| Formula | Space group | System | Theory | Ionization potential [eV] |
|---|---|---|---|---|
| triclinic Li₃Be₄Te₄WS₅ | #2 | (1 1 0) facet, from the bulk band edges | ML-r²SCAN+rVV10 | 5.28 |
| monoclinic Pu₃Si₂RuO₁₂ | #14 | (1 0 2̄) facet, from the bulk band edges | ML-r²SCAN+rVV10 | 5.73 |
| Ni2GeS4 | Fddd | (001) surface, from the bulk band edges | ML-r²SCAN+U | 5.90 |
| Sr4W2O11 | C2/m | (100) surface, from the bulk band edges | ML-r2SCAN meta-GGA | 5.45 |
| cubic LaN | #225 | (1 0 0) facet, from the bulk band edges | ML-r2SCAN meta-GGA | 2.78 |
| tetragonal Cu₂AuPSe₄ | #121 | (1 1 0) facet, from the bulk band edges | ML-HSE06 hybrid DFT | 5.77 |
| Cs2PdBi2 | Cmcm | (110) surface, from the bulk band edges | ML-r²SCAN+rVV10 | 2.52 |
| monoclinic Ba(N₃)₂ | #11 | (1 0 1) facet, from the bulk band edges | ML-HSE06 hybrid DFT | 7.02 |
| orthorhombic Ba₄YSbO₈ | #65 | (1 1 0) facet, from the bulk band edges | ML-HSE06 hybrid DFT | 4.29 |
| MoO(SeO4) | P-1 | (01-1) surface, from the bulk band edges | ML-r²SCAN+U | 7.79 |
| monoclinic C₈HN₄O₂Tl | #14 | (1 0 0) facet, from the bulk band edges | ML-HSE06 hybrid DFT | 6.36 |
| Mg2TeS | I-42d | (102) surface, from the bulk band edges | ML-r²SCAN+rVV10 | 6.21 |
| orthorhombic VAs₂O₅ | #36 | (1 0 0) facet, from the bulk band edges | ML-r2SCAN meta-GGA | 5.79 |
| hexagonal Y₃NiAlS₇ | #173 | (101̄1) facet, from the bulk band edges | ML-HSE06 hybrid DFT | 6.60 |
| LiCa(SO4)F | Pnma | (001) surface, from the bulk band edges | ML-HSE06 hybrid DFT | 8.48 |
| monoclinic ordered Na₀.₅Li₀.₅VO₃ | #15 | (1 1 1) facet, from the bulk band edges | ML-r2SCAN meta-GGA | 8.13 |